# ML estimates for known or invented materials (not first-principles results)

Within an ML model of a dielectric-dependent hybrid with spin–orbit coupling, the Sr₀.₅Ba₀.₅TiO₃/BiScO₃ interface on YLuO₃(001) (remark: this method failed a lab check) is found to have a conduction band offset ΔE_c (positive if lower in the first layer) of 0.76 eV. Within an ML model of a dielectric-dependent hybrid with spin–orbit coupling, the Y₀.₅La₀.₅ScO₃/KTaO₃ interface on PbHf₀.₂₅Ti₀.₇₅O₃(001) (remark: this method failed a lab check) is found to have a conduction band offset ΔE_c (positive if lower in the first layer) of -2.68 eV.